amorphous SiO2/HfO2 with an oxide layer of 75% Eu and 25% B
functional: ML-DFT (r2SCAN)
remark: a learned potential made the glass; this method failed a lab check; the HfO2 is largely crystalline
ΔVth: -0.38 V

a-SiO2/a-HfO2 interface with Mg–C oxide interlayer (cation ratio 75:25)
functional: ML-DFT (r2SCAN)
remark: a learned potential made the glass; this method failed a lab check; the HfO2 is largely crystalline
ΔVth: -0.35 V

a-SiO2/a-HfO2 interface with Pa–Sr oxide interlayer (cation ratio 75:25)
functional: ML-DFT (r2SCAN)
remark: a learned potential made the glass; this method failed a lab check; the HfO2 is largely crystalline
ΔVth: -0.37 V

a-SiO2/a-HfO2 interface with Li–La oxide interlayer (cation ratio 75:25)
functional: ML-DFT (r2SCAN)
remark: a learned potential made the glass; this method failed a lab check; the HfO2 is largely crystalline
ΔVth: -0.84 V